Surrogate-model predictions for possibly hypothetical materials (not calculations).

We ran ML-r2SCAN on the SrZr2O5(001) surface [P1, triclinic] and found that its surface energy is 1.04 J/m2.
When P-3m1 Pr2O2S(01-11) on F-43m BeTe(110) is calculated with ML-r2SCAN+rVV10 with HSE06 band edges (remark: 4f levels left out), the valence offset (film less substrate) is -1.68 eV.
We ran ML-r2SCAN on a neutral Y vacancy (V(Y)) in Y6Al7Cr2Sn4GePd5 [P6_3/mmc, hexagonal] (Y-rich) and found that its formation energy is 3.41 eV.
We ran ML-r2SCAN+rVV10 with HSE06 band edges on R-3 Ba2BiSbO6(11-20) on R-3m KNdS2(10-14) (remark: 4f levels left out) and found that its valence offset (film less substrate) is -0.26 eV.